Learned estimates of DFT results for materials that may not exist.

ZnCu2SiTeSe3 (Cm), Ti_Zn center by ML-r2SCAN with HSE06 band edges (remark: further charges may be stable) => transition level above valence band (0/-1) 1.47 eV
copper manganese tin selenide (Cu2MnSnSe4) (I-42m), Cu_Mn center by ML-r2SCAN with HSE06 band edges (remark: further charges may be stable) => transition level above valence band (0/-1) 0.21 eV
Cs6Al2SiS4 (Fmm2), Si on S's site by ML-HSE06 (remark: further charges may be stable) => transition level above valence band (0/-1) 1.01 eV
ordered Sn0.5Ge0.5O2 (I4_1md), Ga_Sn center by ML-DD-RSH-CAM (remark: further charges may be stable) => transition level above valence band (0/-1) 1.69 eV
scheelite lanthanum orthoniobate, C_O center by ML-r2SCAN with HSE06 band edges (remark: further charges may be stable) => transition level above valence band (0/-1) 3.38 eV
SnIn2O5 (Cmcm), Zn_In center by ML-r2SCAN with HSE06 band edges (remark: further charges may be stable) => transition level above valence band (0/-1) 1.39 eV
potassium calcium trifluoride (KCaF3) (Pm-3m), Ca_K center by ML-HSE06 (remark: further charges may be stable) => transition level above valence band (0/-1) 8.29 eV
ScBSe3O12 (C2/c), Zn_Sc center by ML-r2SCAN with HSE06 band edges (remark: further charges may be stable) => transition level above valence band (0/-1) 1.83 eV